Please note that all values here are machine-learned estimates of the indicated method's results, not actual calculations or measurements. Some random noise has been added.

The ML-predicted HSE06 number for the binding energy (energy released when two neutral defects form a neutral pair) of WSe2 (P63/mmc) containing an extra W atom between lattice sites and an interstitial W atom as nearest neighbours is 1.5 eV.
The table lists the ML-predicted HSE06 association energy (energy released on pairing, with all species neutral) for the Na_i defect as a nearest neighbour of Nb at an interstitial site in bixbyite Sc2O3 as 0.0 eV.
Note that the ML-predicted HSE06 defect binding energy (pair and separate parts all uncharged, positive means bound) for the C interstitial paired with Cl occupying one O site at nearest-neighbour distance in MgO (Fm-3m) is 3.3 eV.
For the Cu interstitial with interstitial Ni as its nearest neighbour in rutile TiO2 (remark: all defects neutral), the ML-predicted HSE06 defect-pair binding energy is 0.11 eV.
Within ML-predicted HSE06, the complex binding energy (sum of the two neutral formation energies minus that of the neutral pair) for the In-on-Ti substitution with the Ba_Ti substitutional defect as its nearest neighbour in rutile TiO2 comes to -0.49 eV.
